# Predictions of a model fitted to DFT for possibly hypothetical materials (not calculations)

Within ML-r²SCAN+rVV10, VCu2S4 (R3m, no. 160) is found to have a predicted band gap of 0.0 eV.
In0.625Ga0.375As0.9375P0.0625/ZnCdSe (Zn content 75%), strained to InP (001) was studied in ML-HSE06+SOC (remark: this method failed a lab check), where its valence band offset (In0.625Ga0.375As0.9375P0.0625 relative to Zn0.75Cd0.25Se) equals 0.8 eV.
HfGeO4 (P2_1/c, no. 14) was studied in ML-DFT-HSE06, where its predicted band gap equals 5.0 eV.
Within ML-DFT-HSE06, Ca9Lu2O12 (C2/m, no. 12) is found to have a predicted band gap of 5.4 eV.